Surrogate-model predictions

1. MgB4(100) on a cubic CdSe(111)A substrate: ML-predicted r2SCAN+rVV10 ideal work of separation (W_sep) 0.7 J m-2
2. Pna21 CdP2(100) on Fm-3m PrN(100): ML-predicted r2SCAN+rVV10 ideal work of separation (W_sep) 0.9 J m-2
3. Sb(01-15) on a CrO2(100) substrate: ML-predicted r2SCAN+rVV10 ideal work of separation (W_sep) 1 J m-2
4. Pm-3m LaPb3(111) on R-3m PtTe(0001): ML-predicted r2SCAN+rVV10 ideal work of separation (W_sep) 1 J m-2
5. AlInAs2(100) [zincblende (110)] on a Pb2ZrTiO6(110) [perovskite (100)] substrate: ML-predicted r2SCAN+rVV10 ideal work of separation (W_sep) 1 J m-2
6. Mo2GaC(0001) on a Cu3Sn(100) substrate: ML-predicted r2SCAN+rVV10 ideal work of separation (W_sep) 3.8 J m-2
7. PdHg(101) on a MoP2(010) substrate: ML-predicted r2SCAN+rVV10 ideal work of separation (W_sep) 2.1 J m-2
8. ScB2(10−11) (aluminium diboride type)/Ag(001) interface: ML-predicted r2SCAN+rVV10 (remark: this method has passed no lab check, and failed one on pairs that react) separation work 2.2 J m-2
9. Ca-terminated CaSnO3(010) (orthorhombic perovskite type)/In(101) interface: ML-predicted r2SCAN+rVV10 (remark: this method failed a lab check: a work of adhesion's change between two substrates) separation work 0.7 J m-2
10. HfIr3(110) on a BAs(110) substrate: ML-predicted r2SCAN+rVV10 (remark: this method failed a lab check: work of separation) ideal work of separation (W_sep) 4.1 J m-2
11. TaRu(101) on a SiC2N4(110) substrate: ML-predicted r2SCAN+rVV10 (remark: this method failed a lab check: work of separation) ideal work of separation (W_sep) 1.2 J m-2
12. Pt6Si5(001) on a TaRu(110) substrate: ML-predicted r2SCAN+rVV10 ideal work of separation (W_sep) 4.4 J m-2
13. P-4m2 InGaSb2(001) [zincblende (100)] on I-43m Ca4Al6O13(100): ML-predicted r2SCAN+rVV10 ideal work of separation (W_sep) 0.8 J m-2
14. WB(112) on a Co2Al9(001) substrate: ML-predicted r2SCAN+rVV10 ideal work of separation (W_sep) 3.6 J m-2
15. VH2(111) on a monoclinic BiVO4(010) substrate: ML-predicted r2SCAN+rVV10 (remark: this method failed a lab check: work of separation) ideal work of separation (W_sep) 1.4 J m-2
16. RbGeI3(110) on a Sr3SiO(100) substrate: ML-predicted r2SCAN+rVV10 ideal work of separation (W_sep) 1 J m-2
17. MoN(10-10) on a VN(100) substrate: ML-predicted r2SCAN+rVV10 ideal work of separation (W_sep) 2.8 J m-2
18. P6/mmm SrPd5(0001) on P63/mmc BaNiO3(10-10): ML-predicted r2SCAN+rVV10 (remark: this method failed a lab check: work of separation) ideal work of separation (W_sep) 1.1 J m-2
19. Ni3B(010) on a RuAl(110) substrate: ML-predicted r2SCAN+rVV10 ideal work of separation (W_sep) 5 J m-2
20. Be2C(111) on a ZnSiAs2(110) substrate: ML-predicted r2SCAN+rVV10 ideal work of separation (W_sep) 0.5 J m-2
21. P6/mmm ZrB2(11-20) on Cmcm NiB(110): ML-predicted r2SCAN+rVV10 ideal work of separation (W_sep) 4.1 J m-2
22. Im-3m Na(110) on Ibam Na3AgO2(110): ML-predicted r2SCAN+rVV10 (remark: this method failed a lab check: work of separation) ideal work of separation (W_sep) 0.8 J m-2
23. Sr(111) on KCl(001) (rock salt structure): ML-predicted r2SCAN+rVV10 (remark: this method failed a lab check: a work of adhesion's change between two substrates) separation work 0.2 J m-2
24. Nb(110) on a LaGaO3(001) substrate: ML-predicted r2SCAN+rVV10 (remark: this method failed a lab check: work of separation) ideal work of separation (W_sep) 2.7 J m-2